{"compound": "β-AlGaO3/β-Al0.75In0.5Ga0.75O3 heterojunction, pseudomorphic on β-Al0.25Ga1.75O3(−201)", "method": "an ML model of a dielectric-dependent hybrid + SOC", "remark": "this method failed a lab check", "valence band offset Ev(β-AlGaO3) − Ev(β-Al0.75In0.5Ga0.75O3) [eV]": -0.50}
{"compound": "NaNb0.75Sb0.25O3/NaTaO3 heterojunction, pseudomorphic on SrHf0.25Ti0.75O3(001)", "method": "an ML model of a dielectric-dependent hybrid + SOC", "remark": "this method failed a lab check", "valence band offset Ev(NaNb0.75Sb0.25O3) − Ev(NaTaO3) [eV]": 0.05}
{"compound": "BaTi0.5Ge0.5O3/LaGa0.5Sc0.5O3 on PbHfO3(001)", "method": "an ML model of a dielectric-dependent hybrid + SOC", "remark": "this method failed a lab check", "valence band offset Ev(BaTi0.5Ge0.5O3) − Ev(LaGa0.5Sc0.5O3) [eV]": 0.22}
{"compound": "β-Al0.75In0.25GaO3/β-Al1.25Ga0.75O3 heterojunction, pseudomorphic on β-AlIn0.25Ga0.75O3(−201)", "method": "an ML model of a dielectric-dependent hybrid + SOC", "remark": "this method failed a lab check", "valence band offset Ev(β-Al0.75In0.25GaO3) − Ev(β-Al1.25Ga0.75O3) [eV]": 0.36}
{"compound": "β-Al1.25Ga0.75O3/β-Al0.75In0.25GaO3 heterojunction, pseudomorphic on β-Al0.5Ga1.5O3(001)", "method": "an ML model of a dielectric-dependent hybrid + SOC", "remark": "this method failed a lab check", "valence band offset Ev(β-Al1.25Ga0.75O3) − Ev(β-Al0.75In0.25GaO3) [eV]": -0.19}
{"compound": "Ba0.5Sr0.5Sn0.5Ge0.5O3/Sr0.5Pb0.5ZrO3 heterojunction, pseudomorphic on SrTiO3(001)", "method": "an ML model of a dielectric-dependent hybrid + SOC", "remark": "this method failed a lab check", "valence band offset Ev(Ba0.5Sr0.5Sn0.5Ge0.5O3) − Ev(Sr0.5Pb0.5ZrO3) [eV]": -1.36}
{"compound": "PbZr0.25Ge0.75O3/Sr0.5Pb0.5Hf0.5Ti0.5O3 on La0.5Y0.5AlO3(001)", "method": "an ML model of a dielectric-dependent hybrid + SOC", "remark": "this method failed a lab check", "valence band offset Ev(PbZr0.25Ge0.75O3) − Ev(Sr0.5Pb0.5Hf0.5Ti0.5O3) [eV]": -0.28}
{"compound": "LaGaO3/BaSnO3 on SrTiO3(001)", "method": "an ML model of a dielectric-dependent hybrid + SOC", "remark": "this method failed a lab check", "valence band offset Ev(LaGaO3) − Ev(BaSnO3) [eV]": 0.55}
{"compound": "BiYO3/Sr0.5Pb0.5ZrO3 heterojunction, pseudomorphic on CaZrO3(001)", "method": "an ML model of a dielectric-dependent hybrid + SOC", "remark": "this method failed a lab check", "valence band offset Ev(BiYO3) − Ev(Sr0.5Pb0.5ZrO3) [eV]": 0.14}
{"compound": "PbZrO3/LaInO3 on Sr0.5Ca0.5ZrO3(001)", "method": "an ML model of a dielectric-dependent hybrid + SOC", "remark": "this method failed a lab check", "valence band offset Ev(PbZrO3) − Ev(LaInO3) [eV]": 0.69}
{"compound": "β-Al0.75Ga1.25O3/β-Al1.25In0.25Ga0.5O3 heterojunction, pseudomorphic on β-Al0.5Ga1.5O3(−201)", "method": "an ML model of a dielectric-dependent hybrid + SOC", "remark": "this method failed a lab check", "valence band offset Ev(β-Al0.75Ga1.25O3) − Ev(β-Al1.25In0.25Ga0.5O3) [eV]": -0.04}
{"compound": "KTa0.25Sb0.75O3/La0.5Bi0.5Al0.25In0.75O3 on KNbO3(001)", "method": "an ML model of a dielectric-dependent hybrid + SOC", "remark": "this method failed a lab check", "valence band offset Ev(KTa0.25Sb0.75O3) − Ev(La0.5Bi0.5Al0.25In0.75O3) [eV]": -1.38}
{"compound": "K0.5Ag0.5SbO3/CaSnO3 heterojunction, pseudomorphic on LaScO3(001)", "method": "an ML model of a dielectric-dependent hybrid + SOC", "remark": "this method failed a lab check", "valence band offset Ev(K0.5Ag0.5SbO3) − Ev(CaSnO3) [eV]": 1.14}
{"compound": "β-Al0.25In0.5Ga1.25O3/β-AlGaO3 heterojunction, pseudomorphic on β-AlGaO3(−201)", "method": "an ML model of a dielectric-dependent hybrid + SOC", "remark": "this method failed a lab check", "valence band offset Ev(β-Al0.25In0.5Ga1.25O3) − Ev(β-AlGaO3) [eV]": 0.66}
{"compound": "PbTiO3/SrZr0.75Hf0.25O3 heterojunction, pseudomorphic on KNbO3(001)", "method": "an ML model of a dielectric-dependent hybrid + SOC", "remark": "this method failed a lab check", "valence band offset Ev(PbTiO3) − Ev(SrZr0.75Hf0.25O3) [eV]": 1.55}
{"compound": "NaNbO3/SrHfO3 on CaHfO3(001)", "method": "an ML model of a dielectric-dependent hybrid + SOC", "remark": "this method failed a lab check", "valence band offset Ev(NaNbO3) − Ev(SrHfO3) [eV]": 0.52}
{"compound": "β-Al0.75In0.5Ga0.75O3/β-Al1.25In0.25Ga0.5O3 heterojunction, pseudomorphic on β-Al0.5In0.25Ga1.25O3(010)", "method": "an ML model of a dielectric-dependent hybrid + SOC", "remark": "this method failed a lab check", "valence band offset Ev(β-Al0.75In0.5Ga0.75O3) − Ev(β-Al1.25In0.25Ga0.5O3) [eV]": 0.18}
{"compound": "β-Ga2O3/β-Al1.25In0.5Ga0.25O3 heterojunction, pseudomorphic on β-In0.25Ga1.75O3(010)", "method": "an ML model of a dielectric-dependent hybrid + SOC", "remark": "this method failed a lab check", "valence band offset Ev(β-Ga2O3) − Ev(β-Al1.25In0.5Ga0.25O3) [eV]": 0.18}
{"compound": "β-Al0.25In0.25Ga1.5O3/β-Al0.5In0.5GaO3 heterojunction, pseudomorphic on β-AlGaO3(001)", "method": "an ML model of a dielectric-dependent hybrid + SOC", "remark": "this method failed a lab check", "valence band offset Ev(β-Al0.25In0.25Ga1.5O3) − Ev(β-Al0.5In0.5GaO3) [eV]": -0.24}
{"compound": "Ba0.5Pb0.5TiO3/Ba0.5Sr0.5TiO3 heterojunction, pseudomorphic on Ba0.5Pb0.5TiO3(001)", "method": "an ML model of a dielectric-dependent hybrid + SOC", "remark": "this method failed a lab check", "valence band offset Ev(Ba0.5Pb0.5TiO3) − Ev(Ba0.5Sr0.5TiO3) [eV]": 0.60}
{"compound": "NaSbO3/Ba0.5Sr0.5GeO3 heterojunction, pseudomorphic on LaAlO3(001)", "method": "an ML model of a dielectric-dependent hybrid + SOC", "remark": "this method failed a lab check", "valence band offset Ev(NaSbO3) − Ev(Ba0.5Sr0.5GeO3) [eV]": -1.27}
{"compound": "β-Al0.75In0.25GaO3/β-AlGaO3 on β-AlIn0.25Ga0.75O3(−201)", "method": "an ML model of a dielectric-dependent hybrid + SOC", "remark": "this method failed a lab check", "valence band offset Ev(β-Al0.75In0.25GaO3) − Ev(β-AlGaO3) [eV]": 0.26}
{"compound": "β-AlGaO3/β-Al0.5In0.5GaO3 on β-Al0.5In0.5GaO3(010)", "method": "an ML model of a dielectric-dependent hybrid + SOC", "remark": "this method failed a lab check", "valence band offset Ev(β-AlGaO3) − Ev(β-Al0.5In0.5GaO3) [eV]": -0.16}
{"compound": "β-In0.25Ga1.75O3/β-Al1.5In0.5O3 on β-Ga2O3(−201)", "method": "an ML model of a dielectric-dependent hybrid + SOC", "remark": "this method failed a lab check", "valence band offset Ev(β-In0.25Ga1.75O3) − Ev(β-Al1.5In0.5O3) [eV]": 0.19}
{"compound": "Ca0.5Pb0.5Zr0.75Sn0.25O3/PbZrO3 on BiScO3(001)", "method": "an ML model of a dielectric-dependent hybrid + SOC", "remark": "this method failed a lab check", "valence band offset Ev(Ca0.5Pb0.5Zr0.75Sn0.25O3) − Ev(PbZrO3) [eV]": 0.12}
{"compound": "LaAl0.25Sc0.75O3/PbZr0.75Sn0.25O3 heterojunction, pseudomorphic on SrHf0.25Ti0.75O3(001)", "method": "an ML model of a dielectric-dependent hybrid + SOC", "remark": "this method failed a lab check", "valence band offset Ev(LaAl0.25Sc0.75O3) − Ev(PbZr0.75Sn0.25O3) [eV]": -0.73}
{"compound": "β-AlGaO3/β-Ga2O3 on β-Al0.5Ga1.5O3(001)", "method": "an ML model of a dielectric-dependent hybrid + SOC", "remark": "this method failed a lab check", "valence band offset Ev(β-AlGaO3) − Ev(β-Ga2O3) [eV]": -0.11}
{"compound": "AgTaO3/KNbO3 heterojunction, pseudomorphic on KNbO3(001)", "method": "an ML model of a dielectric-dependent hybrid + SOC", "remark": "this method failed a lab check", "valence band offset Ev(AgTaO3) − Ev(KNbO3) [eV]": 0.42}
{"compound": "Sr0.5Pb0.5Sn0.75Ti0.25O3/Sr0.5Pb0.5Sn0.25Ti0.75O3 heterojunction, pseudomorphic on KTa0.5Sb0.5O3(001)", "method": "an ML model of a dielectric-dependent hybrid + SOC", "remark": "this method failed a lab check", "valence band offset Ev(Sr0.5Pb0.5Sn0.75Ti0.25O3) − Ev(Sr0.5Pb0.5Sn0.25Ti0.75O3) [eV]": -0.09}
{"compound": "KTaO3/NaNbO3 heterojunction, pseudomorphic on BaSnO3(001)", "method": "an ML model of a dielectric-dependent hybrid + SOC", "remark": "this method failed a lab check", "valence band offset Ev(KTaO3) − Ev(NaNbO3) [eV]": -0.17}
{"compound": "Ba0.5Sr0.5Hf0.25Ti0.75O3/BaTiO3 heterojunction, pseudomorphic on K0.5Ag0.5TaO3(001)", "method": "an ML model of a dielectric-dependent hybrid + SOC", "remark": "this method failed a lab check", "valence band offset Ev(Ba0.5Sr0.5Hf0.25Ti0.75O3) − Ev(BaTiO3) [eV]": -0.26}
{"compound": "BaHf0.25Ti0.75O3/Ba0.5Pb0.5TiO3 heterojunction, pseudomorphic on LaScO3(001)", "method": "an ML model of a dielectric-dependent hybrid + SOC", "remark": "this method failed a lab check", "valence band offset Ev(BaHf0.25Ti0.75O3) − Ev(Ba0.5Pb0.5TiO3) [eV]": -0.70}